Estimated by a model fitted to DFT

estimated r²SCAN+rVV10 run on β-Mn-type Mo3Al2C (100) on top of cubic Ta3Al2C (100) finished: work of interfacial separation = 5.22 J/m^2
estimated r²SCAN+rVV10 run on tetragonal Pd4Se (001) on top of cubic Rb2SnCl6 (100) (remark: this method failed a lab check: work of separation) finished: work of interfacial separation = 0.47 J/m^2
estimated r²SCAN+rVV10 run on zircon-type TaBO4 (110) on top of grossite CaAl4O7 (100) finished: work of interfacial separation = 1.51 J/m^2
estimated r²SCAN+rVV10 run on Fm-3m Ar(100) on Pnma Sb2S3(100) finished: work of interfacial separation = 0.13 J/m^2
estimated r²SCAN+rVV10 run on Au(001) on BaWO4(001) (scheelite structure) (remark: this method failed a lab check: a work of adhesion's change between two substrates) finished: work of separation (WoS) = 0.54 J/m^2
estimated r²SCAN+rVV10 run on hexagonal Cd (0001) on top of tetragonal Ta2Ni (101) finished: work of interfacial separation = 2.69 J/m^2
estimated r²SCAN+rVV10 run on Pm-3m Na3OCl(100) on Fm-3m NaI(100) finished: work of interfacial separation = 0.9 J/m^2
estimated r²SCAN+rVV10 run on rhombohedral Ba2PCl (10-14) on top of orthorhombic Pb3O4 (110) finished: work of interfacial separation = 0.85 J/m^2
estimated r²SCAN+rVV10 run on tetragonal SnO2 (110) on top of 4H SiC (10-10) finished: work of interfacial separation = 2.44 J/m^2
estimated r²SCAN+rVV10 run on hexagonal PrBr3 (10-10) on top of rhombohedral RbPrSe2 (10-11) finished: work of interfacial separation = 0.33 J/m^2
estimated r²SCAN+rVV10 run on hexagonal Nb3S4 (10-10) on top of monoclinic V2O5 (001) (remark: this method failed a lab check: work of separation) finished: work of interfacial separation = 1.65 J/m^2
estimated r²SCAN+rVV10 run on cubic BaNbO3 (110) on top of hexagonal NbN (10-10) finished: work of interfacial separation = 1.17 J/m^2
estimated r²SCAN+rVV10 run on P21/c MoO2(100) on P63/mmc V2AlC(0001) finished: work of interfacial separation = 3.76 J/m^2
estimated r²SCAN+rVV10 run on orthorhombic BaAg2 (011) on top of hexagonal Dy (0001) finished: work of interfacial separation = 1.49 J/m^2
estimated r²SCAN+rVV10 run on cubic LaMg (111) on top of hexagonal La10Si8O3 (10-10) finished: work of interfacial separation = 1.99 J/m^2
estimated r²SCAN+rVV10 run on cubic TiN (100) on top of bcc Na (110) finished: work of interfacial separation = 0.49 J/m^2
estimated r²SCAN+rVV10 run on Immm CsS(010) on I-42d SiO2(101) finished: work of interfacial separation = 1.74 J/m^2
estimated r²SCAN+rVV10 run on monoclinic Pt3Si (10-1) on top of rhombohedral AlF3 (11-20) (remark: this method failed a lab check: work of separation) finished: work of interfacial separation = 0.4 J/m^2
estimated r²SCAN+rVV10 run on I4/mmm MoSi2(001) on Fm-3m Na2O(111) (remark: this method failed a lab check: work of separation) finished: work of interfacial separation = 0.72 J/m^2
estimated r²SCAN+rVV10 run on Re(0001) on VN(001) (rock salt structure) (remark: this method has passed no lab check, and failed one on pairs that react) finished: work of separation (WoS) = 2.64 J/m^2
estimated r²SCAN+rVV10 run on cubic NbC (100) on top of cubic BaZrO3 (100) (remark: this method failed a lab check: work of separation) finished: work of interfacial separation = 1.04 J/m^2
estimated r²SCAN+rVV10 run on Pa-3 PtP2(100) on Pm-3m BaZrO3(100) finished: work of interfacial separation = 1.23 J/m^2
estimated r²SCAN+rVV10 run on tetragonal V8N (100) on top of tetragonal Ba2ZnN2 (001) (remark: this method failed a lab check: work of separation) finished: work of interfacial separation = 2.14 J/m^2
estimated r²SCAN+rVV10 run on tetragonal ZrSiS (001) on top of tetragonal BaCu2O2 (001) (remark: this method failed a lab check: work of separation) finished: work of interfacial separation = 0.85 J/m^2